Predictions of a model fitted to DFT for known or invented materials (not simulated directly):

Li2CoHfO4 (Cmc21) | ML-r2SCAN+U | electron effective mass m*: 5.8 m₀
CaH2 (Pnma), Li_i, growth conditions most conducive to defect formation | ML-r2SCAN with HSE06 band edges (remark: further charges may be stable) | formation energy for EF in the middle of the band gap: 0.44 eV
Rh2PtCr (I-4m2) | ML-r2SCAN | free-carrier plasma frequency: 4.68 eV
TiLi3NaS4 (Cc) | ML-r2SCAN+rVV10 | rigidity modulus: 12.7 GPa